## AuRhRuHf2La4 [Pmmm, no. 47]
ML-r²SCAN results
formation energy from the elements: -0.5 eV atom⁻¹

## LuSrLiS3 [C2/m, no. 12]
ML-r²SCAN results
formation energy from the elements: -2.2 eV atom⁻¹

## Cd8Mg8OPo3Se12 [C2, no. 5]
ML-HSEsol results
formation energy from the elements: -1.0 eV atom⁻¹

## Zr8Hf7CuO32 [I-42m, no. 121]
ML-r²SCAN results
formation energy from the elements: -3.5 eV atom⁻¹

## V12Ta8Si5 [Cmmm, no. 65]
ML-r²SCAN results
formation energy from the elements: -0.4 eV atom⁻¹

## NbGaMnO6 [C2/c, no. 15]
ML-r²SCAN+U results
formation energy from the elements: -2.3 eV atom⁻¹

## Cu9La [R3m, no. 160]
ML-r²SCAN+rVV10 results
formation energy from the elements: 0.0 eV atom⁻¹

## PaSBr3 [C2/m, no. 12]
ML-r²SCAN+rVV10 results
formation energy from the elements: -1.6 eV atom⁻¹